Surrogate-model predictions

Cmc21 Zn2PN3(100)/Pnna bismuth tantalate (010) by ML-estimated r²SCAN+rVV10 -> work of separation per unit area 1.13 J m⁻²
indium(101) on top of magnesium tungstate (−111) by ML-estimated r²SCAN+rVV10 (remark: this method failed a lab check: a work of adhesion's change between two substrates) -> interface separation energy 0.38 J m⁻²
Imma magnesium heptaboride (010)/Pmc21 ScAlN2(010) [wurtzite (10-10)] by ML-estimated r²SCAN+rVV10 -> work of separation per unit area 2.46 J m⁻²
Im-3m sodium(110)/Pnma titanium monoboride (001) by ML-estimated r²SCAN+rVV10 -> work of separation per unit area 1.21 J m⁻²